However they are worded, all statements below give machine-learned estimates of the named method's results, not calculations or measurements. Some random noise has been added.

The pair stabilization energy (energy saved by combining two neutral defects into a neutral complex) for substitutional Ta and Al on a host lattice site in adjacent positions in the Si (Fd-3m) lattice, according to ML-HSE06, is 0.8 eV.
This section concerns Zn on the Ge sublattice at the interface between ZrGe and Ge(111) (remark: an idealized interface), whose segregation energy (final minus initial energy as the dopant leaves the semiconductor interior for the best interface site) in ML-r2SCAN is about -1.40 eV.
Question: For the Zr_i defect at the buried interface of Ir2Si-covered SiGe(110) (remark: an idealized interface), what is the segregation energy (dopant energy at the best interface site minus that inside the semiconductor) in ML-r2SCAN? Answer: -2.47 eV.
This section concerns an interface between ZrAg and Ge(001) containing Au at an interstitial site (remark: an idealized interface), whose segregation energy (negative when the best interface site is more stable than a site inside the semiconductor) in ML-r2SCAN is -2.6 eV.
The predicted segregation energy (best interface site versus semiconductor bulk, negative values favour pile-up) for substitutional Mg on the Si site at the boundary between SiGe(001) and a film of amorphous Y2O3 (remark: an idealized interface; a learned potential made the glass), using ML-r2SCAN, is about -2.33 eV.
The segregation energy per atom (most stable interface position minus a position inside the semiconductor) that ML-r2SCAN assigns to an interstitial Pd atom at the MgGa2 (relaxed from COD 1523559)/Si(111) interface (remark: an idealized interface) is -2.68 eV.
The entry for rutile-type MgF2(110) covered first with 6.3 S atoms per square nanometre and then with Cu(001) (remark: this method failed a lab check: a work of adhesion's change between two substrates) records the ML-r2SCAN+rVV10 impurity-modified work of separation as 0.5 J/m².
For the 1NN complex of Sb at a site normally held by Hf with substitutional Pt on the Hf site in HfZrO4 (Pc), the defect binding energy (pair and separate parts all uncharged, positive means bound) at the ML-HSE06 level of theory is 4.20 eV.
We report the ML-r2SCAN+rVV10 work of separation (relaxed separated slabs minus the joined interface, per unit area, with the impurity on its preferred side) for the Ni(111)/ZrN(110) (rock salt structure) interface after the addition of 2.3e14 atoms/cm² of C (remark: this method has passed no lab check, and failed one on pairs that react) as 3.81 J/m2.
Applied to the nearest-neighbour configuration of the Cl interstitial and the Cl interstitial in germanium, ML-HSE06 gives the complex binding energy (sum of the two neutral formation energies minus that of the neutral pair) as -0.4 eV.
In the ML-r2SCAN description of the Nb_i defect at the buried interface of PdSi-covered SiGe(110) (remark: an idealized interface), the solute segregation energy (energy with the dopant at its preferred interface site less that with it in the semiconductor) is about -2.6 eV.
The neutral-state binding energy that ML-HSE06 assigns to one Na atom in an interstitial position and one Ti atom in place of a host Si atom in adjacent positions in the Si (Fd-3m) lattice is 1.43 eV.
The entry for the nearest-neighbour configuration of the W interstitial and a substitutional Br atom in germanium records the ML-HSE06 neutral-state binding energy as about 2.0 eV.
Note that the ML-r2SCAN+rVV10 work of separation after relaxation for the Sb(0001)/S-ended Ti2SC(0001) (211 MAX structure) junction incorporating 2.8e14 B atoms per square centimetre (remark: this method has passed no lab check, and failed one on pairs that react) is 0.4 J/m2.
For reference, the ML-r2SCAN interface segregation energy for a single Pd interstitial sitting between the NiSi2 film and the Ge(111) surface (remark: an idealized interface) is -1.32 eV.
What does ML-r2SCAN give for the best-site segregation energy of the ErGa2/SiGe(001) interface with interstitial Mn (remark: an idealized interface)? about -2.76 eV.
